A machine-learned model estimated all of the following values to approximate the stated functional; they are not calculations or measurements. Some random noise has been added.

The pair binding energy (> 0 is attractive) for neutral defects for Cr on Ge's site next to interstitial Ni in rutile GeO2 (P42/mnm), according to estimated HSE, is 2.6 eV.
Estimated r2SCAN+rVV10 work of separation after relaxation for the titanium nitride (001)/La-ended X1 oxyorthosilicate-type lanthanum oxyorthosilicate (010) stack with 5.7 atoms/nm² of F between the layers (remark: this method failed a lab check: a work of adhesion's change between two substrates): 1.9 J m-2.
Question: For Cu on Ge's site next to In on Ge's site in diamond-cubic Ge (Fd-3m), what is the Eb (positive = bound) for neutral defects in estimated HSE? Answer: 0.8 eV.
Modelling the dopant-decorated vacancy AlSnV in diamond cubic silicon (remark: all defects neutral) with estimated HSE, one finds that the total binding energy is about 2.4 eV.
Estimated r²SCAN predicts the segregation energy (best interface site versus semiconductor bulk, negative values favour pile-up) for the Hf interstitial at the silicon(110) face beneath a layer of europium disilicide (remark: an idealized interface) to be -3.21 eV.
Using estimated r2SCAN+rVV10, we find that the relaxed interfacial work of separation for the aluminum(001)-on-rock salt-type vanadium nitride (001) interface carrying a sheet density of 6.6e14 C atoms per cm² (remark: this method has passed no lab check, and failed one on pairs that react) is about 1.1 J m-2.
For the Si-on-Ge substitution at the junction of bismuth and germanium(111) (remark: an idealized interface), the estimated r²SCAN best-site segregation energy (interface minus semiconductor interior) is -0.19 eV.
The estimated r2SCAN+rVV10 data give the film-substrate work of separation (including relaxation, with the impurity remaining on the surface where it is more stable) for gold(111) on rutile-type ruthenium dioxide (100) with 3.1 atoms of Cr per square nanometre trapped beneath the film (remark: this method has passed no lab check, and failed one on pairs that react) as 1.0 J m-2.
Here the work of separation for an overlayer of antimony(0001) on FeB-type titanium monosilicide (210) with 1.78 ML of N at the buried interface (remark: this method has passed no lab check, and failed one on pairs that react) is given by estimated r2SCAN+rVV10 as 0.8 J m-2.
When the platinum(111)/spinel-type magnesium aluminate (001) interface with 0.92 ML of Cl (remark: this method failed a lab check: a work of adhesion's change between two substrates) is treated with estimated r2SCAN+rVV10, the work of separation (relaxed, with the impurity staying on whichever surface gives the lower energy) is about 0.5 J m-2.
